Task: estimate the ML-r²SCAN+U+rVV10 result for SOF3 (Cm).
Answer: mean phonon frequency 406 cm-1

Task: estimate the ML-r²SCAN result for Y2InIr2 (Immm).
Answer: lowest plasma frequency 2.98 eV

Q: What does ML-r²SCAN give for NaBrGeF6 (P-3m1)?
A: The hole mass (along c) is 26.2 m_e.

Q: What does ML-r²SCAN give for rhombohedral SbInO3 (R3c)?
A: The electron polaron binding is 135 meV.

Q: What does ML-r²SCAN shifted to the HSE06 gap give for monoclinic NaCN4HO5 (Cc)?
A: The Abbe number is 23.9.

Q: What does ML-r²SCAN shifted to the HSE06 gap give for rhombohedral PtSnF6 (R-3)?
A: The Abbe number is 31.4.

Q: What does ML-r²SCAN+rVV10 give for Sr3Ge2Se5 (P1)?
A: The volume is 28.1 Å³/atom.

Task: estimate the ML-r²SCAN result for tetragonal BaCu2O4 (P42/mbc).
Answer: electron polaron mass 5.7 m_e

Task: estimate the ML-r²SCAN result for tetragonal Sc7Po2Se2 (P42/mcm).
Answer: volume 23.8 Å³/atom

Q: What does ML-r²SCAN shifted to the HSE06 gap + SOC give for CsBiSnF6 (P312)?
A: The onset of direct absorption at 1 per μm is 4.31 eV.

Task: estimate the ML-r²SCAN + SOC result for monoclinic GaTi2TaO8 (Pc).
Answer: conduction spin splitting coefficient α 0.0968 eV Å

Task: estimate the ML-r²SCAN result for orthorhombic Zr3V9Co4Si16Ni12 (Cmmm).
Answer: elastic constant (C33) 355 GPa

Task: estimate the ML-r²SCAN+rVV10 result for FeHg6Sb4Se2S11 (R-3c).
Answer: gap slope with pressure -64 meV/GPa

Q: What does ML-r²SCAN give for tetragonal YCoIrGe2 (P4/nmm)?
A: The interband ε2 (5 eV) is 8.7.

Q: What does ML-r²SCAN give for GeGaSn2 (P4/mmm)?
A: The interband ε2 (1.5 eV) is 40.5.

Task: estimate the ML-r²SCAN result for tetragonal Hf6Zr2Pd3Ru (P4/mmm).
Answer: resistivity times mean free path along worst axis 21.6 ×10⁻¹⁶ Ω m²